Rough figures, taken from calculations and perturbed at random

At the approximate hybrid DFT (HSE06) level, H at an interstitial site paired with interstitial O in ferroelectric orthorhombic hafnium oxide shows a binding energy E_b (H(i)⁻ + O(i)²⁻ ⇌ (H(i)-O(i))³⁻, > 0 is attractive) of 0.14 eV.